Calculated results with some random noise added

## 4H-SiC [P63mc], interstitial C atom paired with P substituting for C at nearest-neighbour distance
approximate HSE06 results
E(+2/+1) − E_VBM: 0.93 eV

## wurtzite GaN [P63mc], complex of As at a N site and substitutional Sc on the Ga sublattice
approximate HSE06 results
association energy for As_N(+1) + Sc_Ga(0) + h⁺ → As_N–Sc_Ga(+2): -0.28 eV

## ferroelectric orthorhombic HfO2, Sc on Hf's site next to Sr on Hf's site
approximate HSE06 results
remark: the host may rearrange around Sc_Hf–Sr_Hf(+1); the host may rearrange around Sr_Hf(+1)
fixed-charge binding energy (q = +1): 0.87 eV

## HfZrO4 [Pc], first-neighbour pair formed by Al occupying one Zr site and one Ti atom in place of a host Hf atom, an ordered alloy
approximate HSE06 results
remark: the host may rearrange around Al_Zr–Ti_Hf(+1)
fixed-charge binding energy (q = +1): 0.63 eV

## diamond cubic Si, complex of gold substituting for silicon and germanium on the silicon site
approximate HSE06 results
ε(0/-1) above the valence band maximum: 0.59 eV

## β-Ga2O3 [C2/m], Ge at a site normally held by Ga in the first coordination shell of substitutional C on the O site
approximate HSE06 results
binding energy, neutral complex from neutral partners: 2.05 eV